## NaCd4Si4RhO14 in P21/m
ML-DFT (r2SCAN) results
electronic contribution to the dielectric constant from r2SCAN: 3.46

## Ra2DyNbO6 in P21/c
ML-hybrid DFT (HSE06) results
ion-clamped dielectric constant: 4.29

## CaLa2N4Ti in Cmcm
ML-hybrid DFT (HSE06) results
ion-clamped dielectric constant: 6.45

## BaMnS6Si2 in C2/c
ML-DFT (r2SCAN) results
electronic contribution to the dielectric constant from r2SCAN: 5.28

## H6IrNaSr in F-43m
ML-hybrid DFT (HSE06) results
ion-clamped dielectric constant: 3.43

## O12V5Zn in P1
ML-r2SCAN+U and HSE06 results
ion-clamped dielectric constant: 4.83

## BiOPSr4 in I4mm
ML-DFT (r2SCAN) results
electronic contribution to the dielectric constant from r2SCAN: 7.13

## C4H7BaNO5 in P21/c
ML-hybrid DFT (HSE06) results
ion-clamped dielectric constant: 2.54

## PrOCl in P4/nmm
ML-hybrid DFT (HSE06) results
ion-clamped dielectric constant: 3.90

## GeIn2MgN4 in Pmn21
ML-DFT (r2SCAN) results
electronic contribution to the dielectric constant from r2SCAN: 5.79

## CuB2C2 in Pm
ML-hybrid DFT (HSE06) results
ion-clamped dielectric constant: 8.7

## H6Na4Os in R-3c
ML-DFT (r2SCAN) results
electronic contribution to the dielectric constant from r2SCAN: 3.49